| Compound | Space group | Functional | Compression modulus [GPa] |
|---|---|---|---|
| TiFe₃Sn₄ | Pm, #6 | ML-DFT (r2SCAN) | 82 |
| ScAl₂Zn₂CrS₈ | P1, #1 | ML-r2SCAN+rVV10 | 78 |